Q: What does ML-HSE06 give for Ti8NiCa3F40 (P1, triclinic)?
A: The estimated min. direct gap (incl. SOC) is 5.0 eV.

Q: What does ML-r2SCAN+rVV10 give for LiAsI4 (C2/m, monoclinic)?
A: The estimated min. direct gap (incl. SOC) is 1.6 eV.

Q: What does ML-HSE06 give for SnNa3F7 (Cm, monoclinic)?
A: The estimated min. direct gap (incl. SOC) is 7.1 eV.

Q: What does ML-HSE06 give for Bi2Y3DyAs6O24 (R3, rhombohedral) (remark: 4f levels left out)?
A: The estimated min. direct gap (incl. SOC) is 4.6 eV.

Q: What does ML-HSE06 give for Ga8H2Cl3F23 (P1, triclinic)?
A: The estimated min. direct gap (incl. SOC) is 4.9 eV.

Q: What does ML-GW (G0W0@r2SCAN) give for RuC2O4 (C2/c, monoclinic)?
A: The estimated min. direct gap (incl. SOC) is 2.6 eV.

Q: What does ML-r2SCAN+rVV10 give for Na4LiI5 (R-3m)?
A: The estimated min. direct gap (incl. SOC) is 4.2 eV.

Task: estimate the ML-HSE06 result for Li3AgN4O12 (R32, rhombohedral).
Answer: estimated min. direct gap (incl. SOC) 4.1 eV